Machine-learning estimates, not calculations

When the cubic LaRu2 (111)/TiO2 (101) (P42/mnm) interface is calculated with estimated r²SCAN+rVV10 (remark: this method failed a lab check: work of separation), the W_sep is 2.1 J/m2. When the rhombohedral Bi2GeTe4 (0001)/trigonal MgI2 (0001) interface is calculated with estimated r²SCAN+rVV10, the W_sep is 0.2 J/m2. When Fm-3m Au(111) on F-43m AlP(100) is calculated with estimated r²SCAN+rVV10 (remark: this method failed a lab check: work of separation), the W_sep is 1.8 J/m2. We ran estimated r²SCAN+rVV10 on Cmcm NiB(010) on C2/m TiO(201) and found that its W_sep is 2.6 J/m2. When the hexagonal Zr3Al3C5 (0001)/cubic ZrIr3 (111) interface is calculated with estimated r²SCAN+rVV10, the W_sep is 4.2 J/m2. We ran estimated r²SCAN+rVV10 on P21/m Pt6Si5(001) on Pm-3m Sc3InN(110) and found that its W_sep is 3.4 J/m2. We ran estimated r²SCAN+rVV10 on the cubic VH2 (110)/TaN (11-20) (P-62m) interface and found that its W_sep is 3.2 J/m2. We ran estimated r²SCAN+rVV10 on the trigonal Ag2F (01-11)/monoclinic CuAl (001) interface and found that its W_sep is 2.2 J/m2. When the cubic GaP (110)/rhombohedral SnSb2Te4 (0001) interface is calculated with estimated r²SCAN+rVV10, the W_sep is 0.3 J/m2. When the cubic NaF (100)/orthorhombic Cs2P3 (001) interface is calculated with estimated r²SCAN+rVV10, the W_sep is 0.2 J/m2. We ran estimated r²SCAN+rVV10 on the tetragonal CoSn2 (100)/cubic BP (111)B interface (remark: this method failed a lab check: work of separation) and found that its W_sep is 1.8 J/m2. When P21/m Pt6Si5(001) on P6/mmm MgB2(0001) is calculated with estimated r²SCAN+rVV10, the W_sep is 3.7 J/m2. When the cubic SnTe (111)/monoclinic Te2O5 (100) interface is calculated with estimated r²SCAN+rVV10, the W_sep is 1.5 J/m2. We ran estimated r²SCAN+rVV10 on Bi (0001) on Pt-terminated delafossite-type PtCoO2 (0001) (remark: this method has passed no lab check, and failed one on pairs that react) and found that its W_sep is 2.8 J/m2. When Im-3m Li(110) on P63/mmc Sr(10-11) is calculated with estimated r²SCAN+rVV10, the W_sep is 0.8 J/m2. We ran estimated r²SCAN+rVV10 on Pm-3n V3Sb(100) on P6/mmm YbSi2(11-20) and found that its W_sep is 2.6 J/m2. When the B2 ErMg (111)/rhombohedral InSe (0001) interface is calculated with estimated r²SCAN+rVV10 (remark: this method failed a lab check: work of separation), the W_sep is 2.4 J/m2. We ran estimated r²SCAN+rVV10 on the cubic TbNiSb (110)/cubic Cs2GeF6 (110) interface and found that its W_sep is 0.8 J/m2. When the trigonal Ti2O (01-11)/hexagonal AuSn (10-10) interface is calculated with estimated r²SCAN+rVV10, the W_sep is 2.2 J/m2. We ran estimated r²SCAN+rVV10 on P63mc BeO(0001)A on C2/c ZnSiO3(100) and found that its W_sep is 1.8 J/m2. We ran estimated r²SCAN+rVV10 on V (110) on Ti-terminated 211 MAX-type Ti2GaC (0001) (remark: this method has passed no lab check, and failed one on pairs that react) and found that its W_sep is 4.7 J/m2. When the hexagonal YGa2 (10-11)/α-Pt2Si (101) interface is calculated with estimated r²SCAN+rVV10, the W_sep is 2.6 J/m2. When the cubic HoTe (100)/tetragonal SnO (001) interface is calculated with estimated r²SCAN+rVV10 (remark: this method failed a lab check: work of separation), the W_sep is 0.6 J/m2. We ran estimated r²SCAN+rVV10 on the bcc Mo (110)/rhombohedral Sb2Te3 (0001) interface (remark: this method failed a lab check: work of separation) and found that its W_sep is 2 J/m2. We ran estimated r²SCAN+rVV10 on the cubic GaN (110)/orthorhombic LaCrO3 (100) interface and found that its W_sep is 2.6 J/m2. When Sc (0001) on SiO2 (100) (rutile type) is calculated with estimated r²SCAN+rVV10 (remark: this method failed a lab check: a work of adhesion's change between two substrates), the W_sep is 2.1 J/m2. When P-3m1 Ag2F(01-11) on I-42d MgSiAs2(101) is calculated with estimated r²SCAN+rVV10 (remark: this method failed a lab check: work of separation), the W_sep is 1.6 J/m2. We ran estimated r²SCAN+rVV10 on the monoclinic NbSe3 (10-1)/monoclinic Y2Si2O7 (110) interface (remark: this method failed a lab check: work of separation) and found that its W_sep is 0.4 J/m2. We ran estimated r²SCAN+rVV10 on the tetragonal Nb3Si2 (100)/monoclinic NbAs2 (10-1) interface and found that its W_sep is 2.5 J/m2. When the hexagonal TaSi2 (10-10)/fcc Cu (111) interface is calculated with estimated r²SCAN+rVV10, the W_sep is 3 J/m2. We ran estimated r²SCAN+rVV10 on the NaCl-type TbTe (100)/tetragonal TaMoN (001) interface and found that its W_sep is 1.1 J/m2. We ran estimated r²SCAN+rVV10 on the AlB2-type YbSi2 (11-20)/monoclinic Pt6Si5 (001) interface and found that its W_sep is 2.4 J/m2.